Ga0.625In0.375As/Si interface (substrate: Ge(110)) by ML-HSE06 with spin–orbit coupling (remark: this method failed a lab check) => electron barrier from the first layer into the second -0.13 eV
Fe3GeInZn (No. 63) by ML-r2SCAN => plasma frequency 3.49 eV